At the ML-r2SCAN level, Ba6SiAg (space group P-31c) shows a cohesive energy of 2.6 eV/atom. At the ML-r2SCAN level, Gd2(CN2)3 (space group P2/m) shows an estimated gap slope with log volume of -2.2 eV. According to ML-r2SCAN, Mg2MnZnPtAu (space group I4/mmm) has a plasmonic quality −ε1/ε2 at 633 nm of 0.7. At the ML-r2SCAN level, BiGeSbO6 (space group P312) (at a temperature of 300 K) shows a lattice thermal conductivity (c) of 5 W/(m K). At the ML-r2SCAN level, Ag3Cl2F (space group Cmc21) shows an electron density of states mass of 0.3 m_e. According to ML-r2SCAN, CsScO2 (space group P-3m1) has a mean phonon frequency of 266 cm-1. According to ML-r2SCAN, V15CuC8 (space group Cm) has an interband ε2 (5 eV) of 11. According to ML-r2SCAN+rVV10, Ba3H8Pd3C11Br20 (space group P-1) has a hole mass (along c) of 2.8 m_e.